Rough figures, taken from calculations and perturbed at random

* monoclinic HfO2, Ni interstitial in charge state 0: approximate HSE06 migration barrier (within the (1 0 0) plane) 1.71 eV
* diamond cubic Si (Fd-3m), C_Si-In_Si pair: approximate HSE06 binding energy (positive if they attract) (C_Si(0) + In_Si(-1) → C_Si–In_Si(-1)) 0.44 eV